# Properties predicted by machine learning for known or invented materials (not calculations)

MgCu₂P (#225) by ML-r²SCAN, quasi-harmonic to first order -> mean linear thermal expansion at 300 K by r2SCAN 24.9 10⁻⁶/K